This document contains no calculations or measurements, only machine-learned estimates of what each named method would give. Some random noise has been added.

The ML-predicted r2SCAN+rVV10 work of separation (relaxed, with the impurity staying on whichever surface gives the lower energy) for the Ta(110)/tetragonal zirconia-type ZrO2(101) interface with F at a coverage of 0.78 ML (remark: this method failed a lab check: a work of adhesion's change between two substrates) is about 1.1 J/m².
Entry for the Ta(110)-on-Ti-ended 211 MAX-type Ti2AlN(0001) interface carrying B at a coverage of 0.90 ML (remark: this method has passed no lab check, and failed one on pairs that react): ML-predicted r2SCAN+rVV10 work of separation (relaxed, with the impurity staying on whichever surface gives the lower energy) = 6.1 J/m².
If you need the relaxed work of separation (cost per unit area of detaching the film, with the impurity on the more favourable face) for Sn(100)/YF3(010) (β-YF3 structure) with 13.6 atoms/nm² of Mn between film and substrate (remark: this method failed a lab check: a work of adhesion's change between two substrates), ML-predicted r2SCAN+rVV10 gives 0.8 J/m².
For a system consisting of K-ended KMgF3(001) (cubic perovskite structure) coated with NiAl(110), with a sheet density of 5.3e14 C atoms per cm² at the boundary (remark: this method failed a lab check: a work of adhesion's change between two substrates), the ML-predicted r2SCAN+rVV10 relaxed work of separation is 0.4 J/m2.
In this work, the interfacial work of separation (both surfaces relaxed, impurity retained by the one that binds it more strongly) for Au(001) on rock salt-type NaF(001) with 1.4e15 atoms/cm² of H between them (remark: not checked against measurements) at the ML-predicted r2SCAN level is about 0.0 J/m2.
For reference, the ML-predicted r2SCAN relaxed work of separation (impurity left on the energetically preferred surface) for the Nb(110)/B-ended CuAl2-type Ta2B(001) boundary decorated with 7.5e14 F atoms per square centimetre (remark: not checked against measurements) is 1.01 J/m2.
Turning to TiAl(101)/Al-ended Ti2AlN(0001) (211 MAX structure) with 2.8 atoms of F per square nanometre between film and substrate (remark: not checked against measurements), the ML-predicted r2SCAN separation energy per unit area (after relaxation, impurity kept on the side that minimizes the energy) amounts to 1.54 J/m2.
Method: ML-predicted r2SCAN; property: relaxed separation energy per unit area; structure: an interface holding an amount of C equivalent to 0.90 ML between Pb(001) and C40-type TaSi2(11-21) (remark: not checked against measurements); value: 0.8 J/m2.
For reference, the ML-predicted r2SCAN+rVV10 separation energy per unit area (after relaxation, impurity kept on the side that minimizes the energy) for In(101)/β-YF3-type YF3(010) with 3.6e14 Cl atoms per square centimetre between film and substrate (remark: this method failed a lab check: a work of adhesion's change between two substrates) is 0.3 J/m2.
As for a film of Pd(001) on rutile-type RuO2(110) with 7.1 B atoms per square nanometre at the interface (remark: this method has passed no lab check, and failed one on pairs that react), the relaxed interfacial work of separation with ML-predicted r2SCAN+rVV10 comes out at 2.28 J/m2.
Turning to the Pd(111)/C-ended WC(0001) (tungsten carbide structure) stack with an amount of C equivalent to 0.15 ML between the layers (remark: this method has passed no lab check, and failed one on pairs that react), the ML-predicted r2SCAN+rVV10 relaxed adhesion energy (work per area to split the interface, minimized over which surface keeps the impurity) amounts to 3.58 J/m².
The ML-predicted r2SCAN+rVV10 functional places the film-substrate work of separation (including relaxation, with the impurity remaining on the surface where it is more stable) for the Cr(110)/ZnO(10-10) (wurtzite structure) interface with C at a coverage of 1/2 ML (remark: this method failed a lab check: a work of adhesion's change between two substrates) at about 1.2 J/m².
The ML-predicted r2SCAN data give the interfacial work of separation (both surfaces relaxed, impurity retained by the one that binds it more strongly) for a film of Pt(001) on delafossite-type PtCoO2(11-20) with Ti at an areal density of 5.8 nm^-2 at the interface (remark: not checked against measurements) as 2.9 J/m².
The ML-predicted r2SCAN value of the work of separation (relaxed, with the impurity staying on whichever surface gives the lower energy) for a film of Zr(0001) on bixbyite-type Sc2O3(110) with an amount of S equivalent to 0.20 ML at the interface (remark: not checked against measurements) is 1.5 J/m².
This section concerns the Li(110)/wurtzite-type AlN(11-20) stack with 0.83 ML of F between the layers (remark: not checked against measurements), whose relaxed work of separation in ML-predicted r2SCAN is about 1.8 J/m².
